Estimates, from a fitted model

# ML-estimated Young's modulus [GPa]; ML-estimated mean atomic volume [Å³ per atom]; ML-estimated bulk modulus [gigapascals]
BaSnS₃ is 68 24.7 53
Ni0.08Mo0.92C0.964 is 460 10.41 332
TiZrTaHfC₅Pt is 330 11.73 255
Er₂Ni₂Ge is 110 17.93 101
monoclinic Tm₂Cr₂C₃ (C2/m) is 210 12.92 164
cubic Ba₀.₄₂Ni₄Sb₇Sn₅ (Im3̄) is 110 22.9 84
Ni₀.₂₅Pt₀.₇₅ is 230 14.11 256
NdSc₃N₄ is 320 12.56 195
TiN₀.₈₄₆Cd₀.₀₉₄ is 340 10.76 229
V₄AlC₃ is 350 10.54 211
Ti2AlC0.6N0.4 is 290 13.47 153
HfC₀.₃₃O₀.₁₄₅P₀.₄₃₅ is 280 14.76 202
Ta0.33Fe0.2848Mn0.0503Cd0.335 is 180 16.28 149
FeWC₂ is 410 9.46 319
Ti₃AlIr is 180 16.00 157
Na2PdCl6 is 19 23.8 17.8
Fe2S2O9 is 100 11.94 54
Ce8NiIn3 is 52 29.8 39.4
palladium monochloride is 31 20.4 35.2
TiGeO₄ is 260 10.06 215
ZrCoB₂ is 390 10.47 225
Nd₆RuCo₂ is 42 25.9 47.2
AuH8C2N is 19 9.63 13.6
Nd3Fe3As2Li is 90 20.0 70
cubic Sr₀.₉₂Ni₄As₉.₁₄Ir₂.₈₆ (Im3̄) is 170 16.25 145
V6NiMg9O25 is 160 11.12 117
Al₀.₈Pd₀.₂Co₆.₁₂W₀.₈₈ is 280 11.59 215
INbW₂O₈ is 90 15.61 63
Ta₀.₉Mo₀.₁C₀.₉₈ is 510 10.97 344
VNbCr₂O₈ is 190 11.58 118
Ba0.42Ni4Sb6.1Sn5.9 is 120 22.8 86
Cr₀.₉Fe₀.₁ is 280 12.03 184